Compound	Space group	Functional	Remark	Result
largely disordered Hf3Be on amorphous ZrO2	-	ML-r²SCAN	a learned potential made the glass; this method failed a lab check	effective work function 3.6 eV
KLaS2(0001)/SrAgP(0001) interface	-	ML-r2SCAN+rVV10	this method failed a lab check	work of separation 1.0 J/m²
Hf8NiSb4Pd	P-3m1	ML-r²SCAN	-	bulk modulus 128 GPa
Rb4Hf2H3AuS2Cl4	No. 2	ML-HSE06	-	estimated band gap 2.2 eV